Estimates for ideal, clean interfaces

Within ML-estimated r2SCAN+rVV10, Ccce AuSn4(010) on Fm-3m PmPo(100) is found to have an interface separation energy of 1.1 J/m^2.

Li(110) on MoC(11-20) was studied in ML-estimated r2SCAN+rVV10, where its interface separation energy equals 2.5 J/m^2.

Sb(0001) on HoHg(100) was studied in ML-estimated r2SCAN+rVV10, where its interface separation energy equals 1.9 J/m^2.

YPt2(110) on CoSi2(110) was studied in ML-estimated r2SCAN+rVV10, where its interface separation energy equals 3.5 J/m^2.

In(001) on TiRe(110) was studied in ML-estimated r2SCAN+rVV10, where its interface separation energy equals 2.9 J/m^2.

Pt2Ge3(100) on ThNi2(10-11) was studied in ML-estimated r2SCAN+rVV10, where its interface separation energy equals 2.9 J/m^2.

Within ML-estimated r2SCAN+rVV10, Zr5Si3(10-11) on tetragonal BaTiO3(210) (remark: this method failed a lab check: work of separation) is found to have an interface separation energy of 2.4 J/m^2.

Cu3Al(100) on MoSi2(110) was studied in ML-estimated r2SCAN+rVV10, where its interface separation energy equals 3.5 J/m^2.

HoHg(110) on TiTc(100) was studied in ML-estimated r2SCAN+rVV10, where its interface separation energy equals 3.4 J/m^2.

Within ML-estimated r2SCAN+rVV10, Ta2C(0001) on NaI(100) (remark: this method failed a lab check: work of separation) is found to have an interface separation energy of 0.6 J/m^2.

Sc(0001)/PbO(001) was studied in ML-estimated r2SCAN+rVV10 (remark: this method failed a lab check: a work of adhesion's change between two substrates), where its work of interfacial separation per unit area equals 0.9 J/m^2.

Fm-3m ScSb(100) on Pm-3n Mo3Ge(110) was studied in ML-estimated r2SCAN+rVV10, where its interface separation energy equals 2.5 J/m^2.